CsMgScF6 (space group Imma)
functional: ML-r2SCAN+SOC
conduction spin splitting coefficient α: 0.0000 eV Å

Rb3Sn2AsO6 (space group P-1)
functional: ML-r2SCAN+SOC
conduction spin splitting coefficient α: 0.0000 eV Å

Rb2HfTe3O12 (space group R-3m)
functional: ML-r2SCAN+SOC
conduction spin splitting coefficient α: 0.0000 eV Å

BaTiCl6 (space group R-3m)
functional: ML-r2SCAN+SOC
conduction spin splitting coefficient α: 0.0000 eV Å

Ba9Hf2At6Pb2O14 (space group C2/m)
functional: ML-r2SCAN+SOC
conduction spin splitting coefficient α: 0.0000 eV Å

FrMgI3 (space group P6_3/mmc)
functional: ML-r2SCAN+SOC
conduction spin splitting coefficient α: 0.0000 eV Å

CsAl7GaAg7Te16 (space group P2/c)
functional: ML-r2SCAN+SOC
conduction spin splitting coefficient α: 0.0001 eV Å

RbNaCeO3 (space group Cmcm)
functional: ML-r2SCAN+SOC
conduction spin splitting coefficient α: 0.0000 eV Å

Rb2Cd2AsI3 (space group P-4m2)
functional: ML-r2SCAN+SOC
conduction spin splitting coefficient α: 0.1160 eV Å

Rb2Ti(PO4)2 (space group P-3)
functional: ML-r2SCAN+SOC
conduction spin splitting coefficient α: 0.0000 eV Å

LaAlWO6 (space group P-31c)
functional: ML-r2SCAN+SOC
conduction spin splitting coefficient α: 0.0000 eV Å

HoCuO2 (space group R-3m)
functional: ML-r2SCAN+SOC
conduction spin splitting coefficient α: 0.0000 eV Å

PtSnSe (space group Pca21)
functional: ML-r2SCAN+SOC
conduction spin splitting coefficient α: 0.5381 eV Å

KPtAsS2 (space group P21)
functional: ML-r2SCAN+SOC
conduction spin splitting coefficient α: 0.2054 eV Å

N10H8F2O2 (space group P-1)
functional: ML-r2SCAN+SOC
conduction spin splitting coefficient α: 0.0000 eV Å

BiIn2O3ClF2 (space group Pbcm)
functional: ML-r2SCAN+SOC
conduction spin splitting coefficient α: 0.0000 eV Å

Ba2Pt(OH)8 (space group P2_1/c)
functional: ML-r2SCAN+SOC
conduction spin splitting coefficient α: 0.0000 eV Å

cesium antimonide (Cs3Sb) (space group Fm-3m)
functional: ML-r2SCAN+SOC
conduction spin splitting coefficient α: 0.0000 eV Å

GeCe2Te4 (space group R-3m)
functional: ML-r2SCAN+SOC
conduction spin splitting coefficient α: 0.0000 eV Å

Al2SbTe4 (space group P4/nnc)
functional: ML-r2SCAN+SOC
conduction spin splitting coefficient α: 0.0000 eV Å

K28GeSb7I38 (space group C2/m)
functional: ML-r2SCAN+SOC
conduction spin splitting coefficient α: 0.0000 eV Å

BaCaTe2 (space group Pmmn)
functional: ML-r2SCAN+SOC
conduction spin splitting coefficient α: 0.0000 eV Å

Rb5NaH6 (space group C2/m)
functional: ML-r2SCAN+SOC
conduction spin splitting coefficient α: 0.0000 eV Å

CaZrTa2WO9 (space group C2/m)
functional: ML-r2SCAN+SOC
conduction spin splitting coefficient α: 0.0000 eV Å